Q: What does ML-r²SCAN on a learned potential's paths give for oxygen diffusion via vacancies in auric oxide [Ia3̄, cubic] (ion charge: -2, path: the easiest)?
A: The migration barrier is 1.34 eV.

Q: What does ML-r²SCAN+U and HSE06 give for CaVTi4O11 [Pna21]?
A: The static relative permittivity is 42.6.

Task: estimate the ML-r²SCAN+rVV10 result for C₃H₆AuIN₂S [P2₁/c, monoclinic].
Answer: effective mass (holes) 1.83 mₑ

Q: What does ML-r2SCAN meta-GGA give for a neutral oxygen vacancy (V_O) in SrSc₂Nb₂O₉ [I4/mmm, tetragonal] (at the O-rich extreme)?
A: The formation enthalpy is 4.61 eV.

Q: What does ML-r2SCAN meta-GGA give for a (2 1 1)-oriented surface of KCuGe [P2₁3, cubic]?
A: The E_vac − E_F is 2.87 eV.

Q: What does ML-r²SCAN+rVV10 give for Er3ZnCu3SnSb8 [I-42d] (remark: without LO-TO splitting)?
A: The top zone-centre optical mode is 209 cm^-1.

Q: What does ML-r²SCAN+rVV10 with HSE06 band edges give for the TiN(100)/single-layer PtSe₂ junction (remark: this method failed a lab check)?
A: The n-type barrier height is 0.49 eV.

Q: What does ML-r2SCAN meta-GGA give for Ra2LaRuO6 [Fm-3m]?
A: The K_0 is 133 GPa.

Q: What does ML-r2SCAN meta-GGA give for Nb₃Ru₄Cu [I4/mmm, tetragonal]?
A: The E_form is -0.26 eV per atom.

Q: What does ML-HSE06 hybrid DFT give for C26H34Cl2N6O4 [P-1]?
A: The predicted bandgap is 3.60 eV.

Task: estimate the ML-r2SCAN meta-GGA result for YAu6Si2 [P4/mmm].
Answer: ω_p 5.32 eV

Task: estimate the ML-r2SCAN meta-GGA result for an isolated W solute atom in tin [I4₁/amd, tetragonal].
Answer: ΔH_sol (elemental solute reference) 3.08 eV

Q: What does ML-r²SCAN+rVV10 with HSE06 band edges give for tellurium substituting for antimony (Te_Sb) in Na₂AuSb [Cmcm, orthorhombic] (remark: further charges may be stable)?
A: The donor level (+1/0) above E_v is 0.67 eV.

Task: estimate the ML-r²SCAN with HSE06 band edges result for an oxygen vacancy (V_O) in benitoite-type KMgP₃O₉ (optimal growth conditions for forming the defect) (remark: further charges may be stable).
Answer: formation energy ΔE_f with the Fermi level at the center of the bandgap 1.15 eV

Q: What does ML-r²SCAN+rVV10 give for Ag(111) on NbN(001) (rock salt structure) (remark: this method failed a lab check)?
A: The work of separation W_sep is 1.58 J/m^2.

Q: What does ML-HSE06 hybrid DFT give for a-Te₃₇Se₆₃ (remark: a learned potential made the glass)?
A: The predicted gap without tail states is 1.51 eV.

Task: estimate the ML-r²SCAN with HSE06 band edges result for SiGe(001) with a LaPb₃ overlayer (remark: this method failed a lab check).
Answer: n-type barrier height 0.39 eV

Task: estimate the ML-r2SCAN meta-GGA result for a (101̄7)-oriented surface of ordered SnAs₀.₅P₀.₅ [R3̄m, rhombohedral].
Answer: E_vac − E_F 4.43 eV

Q: What does ML-r2SCAN meta-GGA give for a (1 0 0)-oriented surface of Mn₅NiRh₄ [P4/mmm, tetragonal]?
A: The E_surf is 2.19 J/m^2.

Task: estimate the ML-r²SCAN+U result for BaMnTi₂O₆ [R3, rhombohedral] (remark: without LO-TO splitting).
Answer: top zone-centre optical mode 723 cm^-1

Q: What does ML-r²SCAN+rVV10 give for the Sn(101)/single-layer PbI₂ junction?
A: The unrelaxed separation energy per unit area is 0.22 J/m^2.

Task: estimate the ML-r²SCAN+rVV10 result for amorphous 40.6Ta₂O₅-55.1ZrO₂-4.3Nb₂O₅ (mol%) (remark: a learned potential made the glass).
Answer: Young's modulus 105 GPa

Task: estimate the ML-r2SCAN meta-GGA result for Er₂ScAu₃ [P4̄3m, cubic].
Answer: elastic shear modulus 32.2 GPa

Task: estimate the ML-r²SCAN on a learned potential's paths result for Ag migration by the interstitial mechanism in Ni2IrAg4 [I4/mmm] (path: the easiest).
Answer: migration barrier 0.24 eV

Q: What does ML-r²SCAN+rVV10 give for Ba₃As₃TiSe₈ [P3̄m1, trigonal]?
A: The ω_p is 1.15 eV.

Task: estimate the ML-r2SCAN meta-GGA result for OsGe5N3 [R3m].
Answer: K_0 141 GPa

Task: estimate the ML-r2SCAN meta-GGA result for Cs₂RbCrF₆ [Fm3̄m, cubic].
Answer: elastic shear modulus 16.6 GPa

Task: estimate the ML-r²SCAN+U and PBEsol+U result for Na₆Cr₂MoO₁₂ [C2, monoclinic].
Answer: static relative permittivity 7.4

Q: What does ML-r²SCAN with HSE06 band edges give for interstitial oxygen (Oᵢ) in zirconium silicate [F4̄3m, cubic] (remark: further charges may be stable)?
A: The acceptor level (0/-1) above E_v is 3.18 eV.

Q: What does ML-r²SCAN+rVV10 give for the Ag(100)/single-layer PdSe₂ junction?
A: The unrelaxed separation energy per unit area is 1.00 J/m^2.

Q: What does ML-r2SCAN meta-GGA give for yttrium borate [P1̄, triclinic]?
A: The static relative permittivity is 11.0.

Q: What does ML-r2SCAN meta-GGA give for a (1 1 0)-oriented surface of Sr₃Si₂ [P4/mbm, tetragonal]?
A: The E_surf is 0.64 J/m^2.